Learned estimates of DFT results for real and hypothetical materials (not simulated directly)

We ran ML-r2SCAN on Ba10Y10Cu5Ir2Pt3O40 (space group Pnma) (at 300 K) and found that its lattice contribution to thermal conductivity in the isotopically pure limit is 2.3 W m-1 K-1. When BaSnO₂ (space group No. 59) (T = 300 K) is calculated with ML-r2SCAN+rVV10, the lattice contribution to thermal conductivity in the isotopically pure limit is 3.2 W m-1 K-1. When ZnGa4As4S (space group Cm) (temperature: 300) is calculated with ML-r2SCAN, the κL (avg., isotopically pure, 300 K, r2SCAN-BTE) is 19 W m-1 K-1. We ran ML-r2SCAN+U on α-CoSO₄ (T = 300 K) and found that its lattice contribution to thermal conductivity in the isotopically pure limit is 7 W m-1 K-1. We ran ML-r2SCAN+rVV10 on HgNb₂S₆ (space group No. 12) (T = 300 K) and found that its lattice contribution to thermal conductivity in the isotopically pure limit is 4 W m-1 K-1. We ran ML-r2SCAN+rVV10 on Pb₅SnS₆ (space group No. 12) (T = 300 K) and found that its lattice contribution to thermal conductivity in the isotopically pure limit is 1.2 W m-1 K-1. When MgW₂O₅ (space group No. 60) is calculated with ML-r2SCAN, the κL (avg., isotopically pure, 300 K, r2SCAN-BTE) is 8 W m-1 K-1. We ran ML-r2SCAN on Cd₃BeSe₄ (space group No. 25) (temperature: 300) and found that its κL (avg., isotopically pure, 300 K, r2SCAN-BTE) is 5 W m-1 K-1. When Cs₃HF₂ (space group No. 139) (T = 300 K) is calculated with ML-r2SCAN+rVV10, the lattice contribution to thermal conductivity in the isotopically pure limit is 1.2 W m-1 K-1. When Cs2ZnGeTe4 (space group P2) is calculated with ML-r2SCAN+rVV10, the κL (avg., isotopically pure, 300 K, r2SCAN-BTE) is 0.5 W m-1 K-1. When MgBe₆Zn₃Fe₂O₁₂ (space group No. 215) (T = 300 K) is calculated with ML-r2SCAN+U, the lattice contribution to thermal conductivity in the isotopically pure limit is 25 W m-1 K-1. When ScAl₃Zn₈Sb₄N₁₆ (space group No. 15) is calculated with ML-r2SCAN, the κL (avg., isotopically pure, 300 K, r2SCAN-BTE) is 26 W m-1 K-1.